Compound  Space group  System  Functional  Remark  Result
amorphous Si28Te31Se41 (at.%)  -  -  ML-r2SCAN+rVV10  a learned potential made the glass  formation energy -0.20 eV/atom
SrGa2Si2O8 feldspar  -  fluorine substitutional on oxygen (FO), in the growth limit that most favours this defect  ML-r2SCAN with HSE06 band edges  further charges may be stable  formation energy with Fermi level in mid gap 0.56 eV
amorphous Ge0.87Ti0.08Sc0.05O1.693N0.188  -  -  ML-HSE  a learned potential made the glass  estimated gap with tail states 3.97 eV
amorphous (Sc2O3)0.835(ZrO2)0.165  -  -  ML-r2SCAN+rVV10  a learned potential made the glass  density 4.03 g/cm³
interface between EuSi2 and AlGaN2(000-1)  -  -  ML-r²SCAN  -  interface energy 0.76 J/m²
Cu2CdSiSeS3  P-1, #2  -  ML-DD-RSH-CAM with spin-orbit coupling  -  estimated band gap 2.73 eV
Cs14Ca7Ti7NiN2  P3m1  (11-20) surface  ML-r²SCAN  -  work function 2.05 eV
SrHf0.25Ti0.75O3/Sr0.5Ca0.5HfO3 on SrTiO3(001)  -  -  an ML model of a dielectric-dependent hybrid + SOC  this method failed a lab check  electron barrier from the first layer into the second 2.32 eV
MoRh2Pd intermetallic  Pmmn, #59  -  ML-r²SCAN  -  energy of formation -0.17 eV/atom
In  I4/mmm, #139  dilute Rh solute  ML-r²SCAN  -  heat of solution from its element -0.12 eV
Sr2Tb2ZrCd2S9  Pmm2, #25  -  ML-r2SCAN+rVV10  -  hole mass 0.92 m_e
Mg5Sn2As6  Pbam  -  ML-r2SCAN+rVV10  -  mean lattice thermal conductivity with one isotope of each element at 300 K by the Boltzmann equation in r2SCAN 1.34 W/(m K)
Sr7CaSc2Si4O19  P213  -  ML-HSE  -  estimated band gap 6.07 eV
Ta(110)/NaCl(001) (rock salt type) interface  -  -  ML-r2SCAN+rVV10 with HSE06 band edges  -  electron barrier 2.13 eV
Cs2GeSe3  C2/m  (20-1) surface  ML-r2SCAN+rVV10  -  surface energy 0.21 J/m2
NiZn4P3  I4/mcm  (112) surface  ML-r²SCAN  -  work function 4.79 eV
cubic BN(110)/cubic LiCl(100) stack  -  -  ML-r2SCAN+rVV10  this method failed a lab check  work of separation 0.29 J/m²
Al17Sb18H3  R3m, #160  -  ML-HSE  -  estimated band gap 1.40 eV
CdSiAsP  I212121, #24  copper substitutional on cadmium (CuCd)  ML-HSE  further charges may be stable  transition level above valence band (0/-1) 0.28 eV
zinc indium tin phosphide (ZnIn2SnP4)  P1, #1  -  ML-HSE06 with spin-orbit coupling where it matters, over all directions  -  mean electron mass 0.111 m_e
orthorhombic MgB7(011) on Ca3W2O9(001) [P21/m]  -  -  ML-r2SCAN+rVV10 with HSE06 band edges  -  valence offset (film less substrate) 2.95 eV
Cs3MnF5  I4/mcm  neutral F vacancy, F-rich  ML-r2SCAN+U  -  defect formation energy 5.82 eV
K4P2Se6·4H2O  Cmce, #64  -  ML-r²SCAN  -  mean electron mass 0.57 m_e
TaC on AlGaN2(0001)  -  -  ML-r2SCAN with HSE06 band edges  this method failed a lab check  electron barrier 2.04 eV